These calculated values have been blurred a little, so none is exact.

The segregation energy (from the interior of GaAs) obtained with approximate r²SCAN for Sn in place of Al or Ga at the interface of Al0.5Ga0.5As on GaAs(001) (0.78×10¹⁴ per cm²) is about 0.00 eV.
Note that the approximate r²SCAN segregation energy (from the interior of Si0.75Ge0.25) for B incorporated on Ge or Si sites at the boundary between the Si0.75Ge0.25 layer and the underlying Si(001) (impurity sheet density 1.69×10¹⁴ cm⁻²) (remark: the alloy is an ordered stand-in) is about 0.00 eV.
System: an interstitial Br atom at the Si0.5Ge0.5-on-Si(111) interface (impurity sheet density 1.95×10¹⁴ cm⁻²) (remark: another sort of site lies lower; the alloy is an ordered stand-in); functional: approximate HSE06; segregation energy (from the interior of Si): about -0.31 eV.
At the approximate r²SCAN level, the segregation energy (from the interior of Al0.25Ga0.75As) for Cl as an interstitial at the interface of Al0.25Ga0.75As on GaAs(001) (1.56×10¹⁴ per cm²) is about 0.0 eV.
As for Mg in place of Al, Ga or In at the interface of In0.5Al0.5P on In0.5Ga0.5P(001) (1.55×10¹⁴ per cm²), the segregation energy (from the interior of In0.5Ga0.5P) with approximate HSE06 comes out at about 0.04 eV.
The approximate HSE06 number for the segregation energy (from the interior of Al0.5Ga0.5As) of manganese sitting on aluminum or gallium sites where the Al0.5Ga0.5As layer meets the underlying GaAs(001) (impurity sheet density 1.56×10¹⁴ cm⁻²) is -0.1 eV.
Based on approximate r²SCAN, the segregation energy (from the interior of In0.5Ga0.5As) for nitrogen sitting on arsenic or phosphorus sites where the In0.5Ga0.5As layer meets the underlying InP(001) (impurity sheet density 1.43×10¹⁴ cm⁻²) is estimated at about -0.13 eV.
The approximate r²SCAN value of the segregation energy (from the interior of Si) for interstitial Li at the Ge/Si(001) interface (impurity sheet density 0.84×10¹⁴ cm⁻²) is about 0.02 eV.
If you need the segregation energy (from the interior of Si0.5Ge0.5) for Be incorporated on Ge or Si sites at the boundary between the Si0.5Ge0.5 layer and the underlying Si(110) (impurity sheet density 0.6×10¹⁴ cm⁻²) (remark: the alloy is an ordered stand-in), approximate r²SCAN gives about 0.03 eV.
When B in place of Ge or Si at the interface of Ge on Si(110) (1.59×10¹⁴ per cm²) is treated with approximate HSE06, the segregation energy (from the interior of Ge) is 0.16 eV.
The segregation energy (from the interior of In0.25Ga0.75As) for H_i at the In0.25Ga0.75As/GaAs(001) heterointerface (impurity sheet density 1.56×10¹⁴ cm⁻²), according to approximate r²SCAN, is 0.03 eV.
